Formula & Theory & Remark & Mass density [g cm⁻³] \\
\hline
amorphous 79Ta2O5-11Bi2O3-10Ga2O3 (mol%) & ML-r2SCAN+rVV10 & a learned potential made the glass & 7.48 \\
amorphous 77.3TiO2-22.7Al2O3 (mol%) & ML-r2SCAN+rVV10 & a learned potential made the glass & 3.69 \\
Co60Si22Zr18 glass & ML-r2SCAN & a learned potential made the glass & 7.45 \\
amorphous 76.5TeO2-18.5Nb2O5-2.5Ta2O5-2.5La2O3 (mol%) & ML-r2SCAN+rVV10 & a learned potential made the glass & 5.34 \\
Ni70Si15Hf15 glass & ML-r2SCAN & a learned potential made the glass & 9.86 \\
amorphous 75.8SiO2-24.2La2O3 (mol%) & ML-r2SCAN+rVV10 & a learned potential made the glass & 4.16 \\
amorphous As23Te6S71 & ML-r2SCAN+rVV10 & a learned potential made the glass & 2.90 \\
amorphous Al92Ir8 oxynitride with 57% N & ML-r2SCAN+rVV10 & a learned potential made the glass & 3.74 \\
amorphous 29.1In2O3-34.4GeO2-33.1SnO2-3.3Ga2O3 (mol%) & ML-r2SCAN+rVV10 & a learned potential made the glass & 6.13 \\
amorphous Ge75As12Te13 & ML-r2SCAN+rVV10 & a learned potential made the glass & 5.30 \\
amorphous P25Te56Se19 & ML-r2SCAN+rVV10 & a learned potential made the glass & 4.88 \\
amorphous Si48Ba44Sn8 oxide & ML-r2SCAN+rVV10 & a learned potential made the glass & 4.32 \\